Estimates for ideal, clean interfaces

At the ML-r2SCAN+rVV10 level, a monoclinic Nb₂O₅(001)/cubic Ag₂O(110) stack shows an ideal work of separation (W_sep) of 0.7 J/m2.

At the ML-r2SCAN+rVV10 level, a cubic TmMg(110)/orthorhombic HfSi(110) stack shows an ideal work of separation (W_sep) of 2.7 J/m2.

According to ML-r2SCAN+rVV10, a tetragonal BaTe₃(001)/tetragonal TmOI(001) stack has an ideal work of separation (W_sep) of 0.2 J/m2.

According to ML-r2SCAN+rVV10, P3221 SiO2(10-11) on F-43m BP(110) has an ideal work of separation (W_sep) of 1.9 J/m2.

According to ML-r2SCAN+rVV10, a Cu3Au-type HfIr₃(110)/oP₁₀-CrB₄(100) stack has an ideal work of separation (W_sep) of 5.4 J/m2.

According to ML-r2SCAN+rVV10, a tetragonal TeO₂(101)/rhombohedral Fe₂O₃(0001) stack has an ideal work of separation (W_sep) of 1.2 J/m2.

According to ML-r2SCAN+rVV10, a cubic Laves phase LuIr₂(110)/body-centered cubic V(100) stack has an ideal work of separation (W_sep) of 5.4 J/m2.

At the ML-r2SCAN+rVV10 level, an orthorhombic TiSi(110)/antifluorite Rh₂P(111) stack shows an ideal work of separation (W_sep) of 2.8 J/m2.

At the ML-r2SCAN+rVV10 level, a face-centered cubic Ac(110)/tetragonal WSi₂(110) stack shows an ideal work of separation (W_sep) of 2.5 J/m2.

According to ML-r2SCAN+rVV10, Pm-3m Pd3Sn(111) on C2/m Pt3Si(11-1) has an ideal work of separation (W_sep) of 3.3 J/m2.

At the ML-r2SCAN+rVV10 level, a tetragonal Ba₂ZrO₄(001)/tetragonal TlInTe₂(110) stack shows an ideal work of separation (W_sep) of 0.4 J/m2.

At the ML-r2SCAN+rVV10 level, Pm-3m CuAu3(100) on Pnnm CrB4(100) shows an ideal work of separation (W_sep) of 3.4 J/m2.

According to ML-r2SCAN+rVV10, an orthorhombic SrSn(010)/orthorhombic BeSiN₂(010) stack (remark: this method failed a lab check: work of separation) has an ideal work of separation (W_sep) of 1.4 J/m2.

At the ML-r2SCAN+rVV10 level, Bi₂O₃(−101) with a Re(0001) overlayer (remark: this method failed a lab check: a work of adhesion's change between two substrates) shows a separation work of 1.6 J/m2.

At the ML-r2SCAN+rVV10 level, P63/mmc Cd(0001) on I4/mcm Ta2B(001) shows an ideal work of separation (W_sep) of 2.5 J/m2.

According to ML-r2SCAN+rVV10, a tetragonal NbAs(001)/spinel MgSc₂S₄(100) stack (remark: this method failed a lab check: work of separation) has an ideal work of separation (W_sep) of 2 J/m2.

According to ML-r2SCAN+rVV10, R-3m BaTiF6(10-10) on Immm LiC(011) has an ideal work of separation (W_sep) of 0.3 J/m2.

At the ML-r2SCAN+rVV10 level, a trigonal TiSe₂(0001)/rhombohedral NiBr₂(0001) stack (remark: this method failed a lab check: work of separation) shows an ideal work of separation (W_sep) of 0.3 J/m2.

According to ML-r2SCAN+rVV10, a hexagonal AlN(10-10)/trigonal CdAs₂O₆(10-12) stack has an ideal work of separation (W_sep) of 2.1 J/m2.

According to ML-r2SCAN+rVV10, a cubic RbI(100)/rhombohedral Sr₃P₂O₈(01-15) stack has an ideal work of separation (W_sep) of 0.5 J/m2.

According to ML-r2SCAN+rVV10, a rutile-type IrO₂(110)/cubic K₂SnCl₆(100) stack (remark: this method failed a lab check: work of separation) has an ideal work of separation (W_sep) of 0.8 J/m2.

According to ML-r2SCAN+rVV10, Pm-3m TbMg(111) on Fd-3m Si(110) (remark: this method failed a lab check: work of separation) has an ideal work of separation (W_sep) of 2.8 J/m2.

According to ML-r2SCAN+rVV10, a hexagonal Ru(0001)/cubic TlBr(110) stack (remark: this method failed a lab check: work of separation) has an ideal work of separation (W_sep) of 1.1 J/m2.

At the ML-r2SCAN+rVV10 level, a body-centered cubic Na(110)/orthorhombic Cu₃Ge(001) stack shows an ideal work of separation (W_sep) of 1.3 J/m2.